Learned estimates of DFT results for real and hypothetical materials

intermetallic VY8 [I4/mmm] was studied in ML-r2SCAN, where its ρ0 × λ equals 30 ×10⁻¹⁶ Ω m².